Machine-learning estimates, not calculations

Task: estimate the estimated HSE06 result for a complex of cadmium substituting for gallium and selenium substituting for nitrogen in GaN.
Answer: binding energy (positive if they attract) (Fermi level at the valence band's top) 0.23 eV

Q: What does ML-predicted HSE06 give for a complex of sodium substituting for zinc and interstitial cobalt in InGaZnO4 [P2/m, no. 10] (compositionally ordered alloy)?
A: The binding energy (positive if they attract) (Fermi level at the valence band's top) is 0.8 eV.